Machine-learning estimates, not calculations

compound	space group	system	method	remark	result
CuAu-I ordered InGaAs2	P-4m2	substitutional Mn on the Ga site complexed with substitutional P on the Ga site (Mn_Ga–P_Ga), chemically ordered alloy	surrogate HSE06	-	E_bind for Fermi energy at the valence band edge (> 0 is attractive) 0.42 eV
cubic GaP	-	Co interstitial defect complexed with a Cr interstitial defect (Co_i–Cr_i)	estimated HSE06	-	E_bind for (Co_i–Cr_i)^2+ from Co_i^+ + Cr_i^+ (> 0 is attractive) -0.01 eV
wurtzite AlN	P63mc	Ca on Al's site next to interstitial Co	estimated HSE06	-	E_bind for (Ca_Al–Co_i)^+ from Ca_Al^- + Co_i^2+ (> 0 is attractive) 1.53 eV
bixbyite In2O3	Ia-3	Sc on In's site next to interstitial Fe	ML-predicted HSE06	-	E_bind for neutral defects (> 0 is attractive) 0.15 eV
4H-SiC	P63mc	substitutional Sr on the Si site complexed with a N interstitial defect (Sr_Si–N_i)	estimated HSE06	-	E_bind for neutral defects (> 0 is attractive) 1.72 eV
2H-MoS2	P63/mmc	F on S's site next to Na on Mo's site	estimated HSE06	-	E_bind for (F_S–Na_Mo)^- from F_S^0 + Na_Mo^- (> 0 is attractive) 2.34 eV
alpha-quartz SiO2	P3221	Mg on Si's site next to Sr on Si's site	ML-predicted HSE06	-	E_bind for (Mg_Si–Sr_Si)^0 from Mg_Si^0 + Sr_Si^0 (> 0 is attractive) 4.14 eV
rutile GeO2	-	Pd_i migration, triply positive	ML-predicted HSE06	-	migration barrier 1.15 eV
HfSiO4	I41/amd	B on Si's site next to Cd on Si's site	ML-HSE06	-	E_bind for (B_Si–Cd_Si)^3- from B_Si^- + Cd_Si^2- (> 0 is attractive) -0.4 eV
corundum (Al2O3)	-	substitutional As on the Al site complexed with a Cr interstitial defect (As_Al–Cr_i)	surrogate HSE06	-	E_bind for (As_Al–Cr_i)^4- from As_Al^3- + Cr_i^- (> 0 is attractive) 1.37 eV
monoclinic HfO2	-	Cu interstitial defect complexed with a N interstitial defect (Cu_i–N_i)	surrogate HSE06	-	E_bind for neutral defects (> 0 is attractive) 3.28 eV
zinc-blende AlAs	-	substitutional N on the As site complexed with an Al self-interstitial (N_As–Al_i)	ML-predicted HSE06	-	E_bind for (N_As–Al_i)^+ from N_As^0 + Al_i^+ (> 0 is attractive) 0.91 eV
m-ZrO2	-	substitutional Ag on the Zr site complexed with substitutional Cl on the O site (Ag_Zr–Cl_O)	ML-predicted HSE06	-	E_bind for (Ag_Zr–Cl_O)^- from Ag_Zr^2- + Cl_O^+ (> 0 is attractive) 1.67 eV
B4 ZnO	-	substitutional Na on the Zn site complexed with a Cu interstitial defect (Na_Zn–Cu_i)	ML-HSE06	shallow levels aren't counted	ε(+/0) − E_v 1.5 eV
tetragonal SnO	-	substitutional C on the O site complexed with a Cr interstitial defect (C_O–Cr_i)	ML-estimated HSE06	-	E_bind for (C_O–Cr_i)^+ from C_O^0 + Cr_i^+ (> 0 is attractive) 0.82 eV
GaN	P63mc	Ti migration by the interstitial mechanism, wurtzite, charge 0	surrogate r2SCAN	-	migration barrier 1.77 eV
bulk 2H-WS2	-	interstitial vanadium diffusion, net charge 0	ML-predicted HSE06	-	migration barrier 1.39 eV
N2 O1 Si2	Cmc21	substitutional As on the O site complexed with substitutional P on the Si site (As_O–P_Si)	ML-estimated HSE06	shallow levels aren't counted	E_c − ε(2+/+) 6.54 eV
tetragonal SrTiO3	-	vacancy-mediated F diffusion on the O sublattice, triply positive	surrogate r2SCAN	-	migration barrier 0.64 eV
Te1 Zn1	F-43m	substitutional C on the Zn site complexed with substitutional Y on the Zn site (C_Zn–Y_Zn)	surrogate HSE06	-	E_bind for Fermi energy at mid-gap (> 0 is attractive) 0.56 eV
YOF	R-3m	Fe migration by the interstitial mechanism, rhombohedral, charge 0	ML-predicted r2SCAN	-	migration barrier 1.69 eV
Hf1 O4 Zr1	Pc	substitutional Sc on the Hf site complexed with substitutional W on the Hf site (Sc_Hf–W_Hf), chemically ordered alloy	ML-predicted HSE06	-	E_bind for neutral defects (> 0 is attractive) 2.97 eV
c-Si	-	substitutional N dopant complexed with a Fe interstitial defect (N_Si–Fe_i)	surrogate HSE06	-	E_bind for (N_Si–Fe_i)^0 from N_Si^0 + Fe_i^0 (> 0 is attractive) 1.31 eV
BeO	P63mc	F migration by the vacancy mechanism, wurtzite, on O's site, paired with a vacancy of O, charge +3	ML-r2SCAN	-	migration barrier 1.89 eV
cubic BAs	-	substitutional Be on the B site complexed with a Fe interstitial defect (Be_B–Fe_i)	estimated HSE06	-	E_bind for Fermi energy at mid-gap (> 0 is attractive) 0.85 eV
cubic GaSb	-	substitutional C on the Sb site complexed with substitutional In on the Ga site (C_Sb–In_Ga)	ML-predicted HSE06	-	E_bind for neutral defects (> 0 is attractive) 0.18 eV
rhombohedral LaAlO3	-	substitutional Fe on the Al site complexed with a Na interstitial defect (Fe_Al–Na_i)	ML-estimated HSE06	shallow levels aren't counted	ε(+/0) − E_v 3.24 eV
La2O3	P-3m1	Cl migration by the interstitial mechanism, hexagonal, charge +3	estimated r2SCAN	-	migration barrier 1.59 eV
bixbyite Sc2O3	-	substitutional Ge on the Sc site complexed with substitutional Y on the Sc site (Ge_Sc–Y_Sc)	ML-HSE06	-	E_bind for (Ge_Sc–Y_Sc)^- from Ge_Sc^- + Y_Sc^0 (> 0 is attractive) 0.17 eV
anatase TiO2	I41/amd	In on Ti's site next to Mn on Ti's site	estimated HSE06	-	E_bind for (In_Ti–Mn_Ti)^2- from In_Ti^- + Mn_Ti^- (> 0 is attractive) -0.05 eV
zinc-blende GaAs	F-43m	Ag on Ga's site next to N on As's site	ML-HSE06	shallow levels aren't counted	ε(−/2−) − E_v 0.55 eV
cubic Y2O3	-	substitutional Ca on the Y site complexed with substitutional Ga on the Y site (Ca_Y–Ga_Y)	ML-predicted HSE06	shallow levels aren't counted	ε(−/3−) − E_v 5.3 eV